Q: What does ML-r²SCAN+U shifted to the HSE06 gap give for Na2Ni2MnO6 (C2/m)?
A: The 589 nm absorption coefficient due to k-conserving transitions is 0.0 per μm.

Task: estimate the ML-r2SCAN result for orthorhombic Cu3Pt4Al (Pmmm).
Answer: spectral reflectance R(λ) at 550 nm 58.2 %

Q: What does ML-r2SCAN give for monoclinic RhIr2Te6 (C2/m)?
A: The spectral reflectance R(λ) at 633 nm is 48.5 %.

Q: What does ML-r2SCAN give for HfIn2 (I4/mmm)?
A: The vt is 2.11 km/s.